Wherever a method is named below, the value is a machine-learned estimate of what it would give, not a calculation or measurement. Some random noise has been added.

ML-predicted HSE06 pairing energy (isolated neutral defects minus neutral pair, positive if bound) for a pair of adjacent defects in LaAlO3 comprising a single Ag interstitial and Sr occupying one Al site: 4.85 eV.
If ML-predicted HSE06 is used for InGaZnO4 (P2/m) with the Ag_i defect sitting right next to Li at an interstitial site, the resulting neutral-pair binding energy (positive when the pair is more stable than its separate neutral parts) is 0.6 eV.
Note on an interstitial Zn atom as a nearest neighbour of the Al-on-Ga substitution in zinc-blende GaP: pair binding energy (energy of the isolated neutral defects minus that of the neutral pair) with ML-predicted HSE06 is 0.82 eV.
Going by ML-predicted HSE06, the neutral-pair binding energy for a defect pair in monolayer MoTe2 with Sc occupying one Te site next to an extra Co atom on the monolayer should be 0.9 eV.
Going by ML-predicted HSE06, the pair binding energy (energy of the isolated neutral defects minus that of the neutral pair) for Sc at an interstitial site and the Ca_W substitutional defect side by side in bulk 2H-WS2 should be 1.8 eV.
With ML-predicted HSE06, the binding energy (separated minus paired, all defects neutral) for zinc-blende GaP with substitutional N on the P site sitting right next to As occupying one P site is 0.5 eV.
Question: For a complex of a vacancy left by a missing O atom and one Y atom in place of a host Ga atom at nearest-neighbour separation in crystalline InGaZnO4, with Ga and Zn ordered in rows, what is the pair binding energy (energy of the isolated neutral defects minus that of the neutral pair) in ML-predicted HSE06? Answer: -0.18 eV.
Note that the ML-predicted HSE06 defect-defect binding energy for a pair of adjacent defects in BN (P63/mmc) comprising the Cu interstitial and Sb occupying one B site (remark: all defects neutral) is about 1.5 eV.
Note that the ML-predicted HSE06 binding energy (separated minus paired, all defects neutral) for one Ge atom in place of a host Sr atom directly beside a single H atom replacing O in tetragonal SrTiO3 is about 2.5 eV.
Checked the ML-predicted HSE06 defect-pair binding energy for Sr occupying one Ge site and the Ni_i defect side by side in GeO2 (P3121) (remark: all defects neutral) and got 6.4 eV.
